Properties predicted by machine learning for real and hypothetical materials (not first-principles results)

With ML-r2SCAN meta-GGA, we obtain for Ba2La4ZnGa3Ag20 (R3m) an estimated band gap of 0.00 eV. With ML-DFT (PBEsol), we obtain for LiSr3CeMgZn4As7 (R3m) a bulk modulus of 59 GPa. Calculations on dilute-limit S incorporation in aluminum (Al) with ML-r2SCAN meta-GGA yield a heat of solution from its element of 0.82 eV. With ML-r2SCAN meta-GGA, we obtain for Pb2FePuO8 (Cmmm) a hole mass of 3.7 m_e. Calculations on WO(TeO4)2 (P2_1/c) with ML-HSE06 hybrid DFT yield an electronic permittivity of 4.30. Calculations on a Bi(0001) coating on Sr-terminated SrHfO3(101) with ML-r²SCAN+rVV10 with HSE06 band edges yield an electron barrier of 3.53 eV. With ML-r²SCAN+rVV10, we obtain for Rb2PtSe2 (Immm) a hole mass of 1.34 m_e. Calculations on amorphous ZnO-Y2O3-CaO (molar ratio 88.4:5.3:6.3) with ML-r²SCAN with HSE06's shift (remark: a learned potential made the glass; this method failed a lab check) yield an estimated Tauc gap of 2.51 eV. With ML-r²SCAN+rVV10, we obtain for WSi2(110)/GeSe monolayer a unrelaxed work of separation of 1.59 J/m². Calculations on a FeCo(110) [Pm-3m]/Nb3Te(111) [Pm-3n] stack with ML-r²SCAN+rVV10 (remark: this method failed a lab check) yield a work of separation of 3.77 J/m². Calculations on Pr2V2O7Cl2 (C2/m) with ML-HSE06 hybrid DFT yield an electronic permittivity of 3.89. Calculations on amorphous Ge35As33Se32 with ML-r²SCAN+rVV10 (remark: a learned potential made the glass) yield a density of 4.77 g/cm³. Calculations on Rb2FeCl2F2 (C2/m) with ML-HSE06 hybrid DFT yield an estimated band gap of 4.07 eV. With ML-r2SCAN meta-GGA, we obtain for ZrNb2In2 (Pmmn) a plasma frequency of 3.40 eV. Calculations on a TiSi2(001) [Fddd]/C(111) [Fd-3m] stack with ML-r²SCAN+rVV10 (remark: this method failed a lab check) yield a work of separation of 5.42 J/m². With ML-HSE06 hybrid DFT, we obtain for HgSn3Se7 (R-3) an estimated band gap of 0.93 eV.